Properties predicted by machine learning for materials that may not exist.

ML-DFT (r2SCAN) run on CuZr3Te6 in P-31m finished: estimated energy band gap = 0.00 eV
ML-DFT (PBEsol) run on La8Sc28Al3Zn14Fe7 in P-4m2 finished: estimated energy band gap = 0.00 eV